Task: estimate the ML-r²SCAN+U result for K2VF5·H2O in C2/c.
Answer: formation energy -2.62 eV/atom

Q: What does ML-r2SCAN give for triclinic TlCuCl2F in P-1?
A: The electronic permittivity is 4.28.

Task: estimate the ML-r2SCAN result for Va$_\text{O}$ (q = 0) in Ba$_{4}$Nb$_{2}$O$_{9}$ in No. 164 (O-rich).
Answer: formation energy 5.84 eV

Task: estimate the ML-r²SCAN with hybrid band edges result for amorphous In0.7Mg0.3O1.35 on GaN (remark: a learned potential made the glass; this method failed a lab check).
Answer: electron barrier -1.30 eV